# Properties predicted by machine learning for real and hypothetical materials

- a-Te14.4Hf8.9Ta8.6O68.1: ML-r²SCAN+rVV10 (remark: a learned potential made the glass) density 6.87 g/cm3